Surrogate-model predictions

estimated r2SCAN+rVV10 gives hexagonal La (0001) grown on trigonal Co2AlSi2 (11-20) a work of separation (WoS) of 2.8 J m-2.
estimated r2SCAN+rVV10 predicts that cubic Mo3Si (100) grown on cubic NiMnSb (111) has a work of separation (WoS) of 3.7 J m-2.
estimated r2SCAN+rVV10 predicts that CoAl (110) in contact with diamond-structured C (111) (remark: this method failed its lab check) has an interfacial cleavage energy of 1.8 J m-2.
estimated r2SCAN+rVV10 predicts that Cmcm Nb2B3(111) on Pnma PdGe(101) has a work of separation (WoS) of 2.9 J m-2.